A fitted model's guesses for possibly hypothetical materials (not calculations)

At the ML-r2SCAN level, the (211) surface of Rb2TaIrO6 (Fm-3m) shows a γ_surf of 1.01 J/m². According to ML-r2SCAN+U, the (001) surface of VO2 (P4/ncc) (from the bulk band edges) has an ionization energy of 5.64 eV. At the ML-HSE06 level, GePr₃S₂ (P-3m1, trigonal) (remark: 4f levels left out) shows a predicted band gap of 0.00 eV. According to ML-r2SCAN, (MgO)₀.₅₈(SiO₂)₀.₄₂ glass (remark: a learned potential made the glass) has a static dielectric constant of 7.6. According to ML-r2SCAN, Al₉Fe₃Ga₂LaYb₃ (P3m1, trigonal) has a bulk modulus of 79 GPa. According to ML-r2SCAN, Ba₂O₈Ru₃ (C2/m, monoclinic) (remark: without LO-TO splitting) has a highest optical phonon frequency at Γ of 636 1/cm. According to ML-r2SCAN with hybrid band edges, amorphous Zr0.7Ta0.3O2.15 on GaN (remark: a learned potential made the glass; this method failed a lab check) has a CBO (Zr₀.₇Ta₀.₃O₂.₁₅ relative to GaN) of 1.31 eV. At the ML-r2SCAN+rVV10 level, BL NiTeSe₄ (remark: this method failed a lab check) shows a work of separation of 0.383 J/m². At the ML-r2SCAN level, FePt4Co (P4/mmm) shows a rigidity modulus of 91 GPa. At the ML-r2SCAN+U level, a (100) slab of Mn₃O₁₄P₄ (P1, triclinic) shows a γ_surf of 0.54 J/m². According to ML-r2SCAN with HSE06 band edges, the ErSi–3C-SiC(001) interface (remark: this method failed a lab check; 4f levels left out) has a φ_Bn of 0.50 eV. According to ML-r2SCAN+rVV10 with HSE06 band edges, interstitial hydrogen in AsCuK₂S₄ (Fddd, orthorhombic) (in the growth limit that most favours this defect) (remark: further charges may be stable) has a defect formation energy E^f for a mid-gap Fermi level of 1.40 eV. According to ML-r2SCAN, Al₃Pt (P6₃/mmc, hexagonal) (remark: without LO-TO splitting) has a highest optical phonon frequency at Γ of 389 1/cm. At the ML-r2SCAN level, LaYZr2Sb2 (P2/m) shows a predicted band gap of 0.00 eV. According to ML-r2SCAN+rVV10, Mn15BeGeSb2As12 (P-6m2) (remark: without LO-TO splitting) has a highest optical phonon frequency at Γ of 336 1/cm. At the ML-DD-RSH-CAM level, lithium replacing cadmium in ordered CdTe₀.₅Se₀.₅ (P-4m2, tetragonal) (remark: further charges may be stable) shows a (0/-) charge transition level above the VBM of 0.07 eV. At the ML-r2SCAN with hybrid band edges level, a film of a-Ta₀.₈Sn₀.₂O₂.₄ on single-layer WS₂ (remark: a learned potential made the glass; this method failed a lab check) shows a CBO (Ta₀.₈Sn₀.₂O₂.₄ relative to WS₂) of 0.56 eV. At the ML-HSE06 on a learned potential's paths level, Tiᵢ diffusion in Ti₂O₃ (titanium(III) oxide) (C2/m, monoclinic) (ion charge: 1, path: the easiest) shows an activation energy for migration of 1.42 eV. At the ML-r2SCAN with HSE06 band edges level, the V₂B₃–InP(001) interface (remark: this method failed a lab check) shows a φ_Bn of 0.36 eV. At the ML-r2SCAN+rVV10 with HSE06 band edges level, a body-centered cubic W(100)/monoclinic InGa₃N₄(010) [wurtzite (11-20)] Schottky contact (remark: this method failed a lab check) shows a φ_Bn of 0.19 eV. At the ML-r2SCAN level, Co₆InZr (P4/mmm, tetragonal) shows a bulk modulus of 152 GPa. According to ML-r2SCAN and HSE06, Bi₅La₃O₄₀Tc₈ (P1, triclinic) has a static dielectric constant ε_0 of 12.3. At the ML-r2SCAN level, Li2Sr2ZrS5 (C2/m) shows a formation energy of -1.99 eV atom⁻¹. According to ML-r2SCAN, Mo and Co on each other's sites in Co₃Mo (P6₃/mmc, hexagonal) (charge: 0) has a formation energy of a pair of neighbouring anti-site defects of 1.23 eV.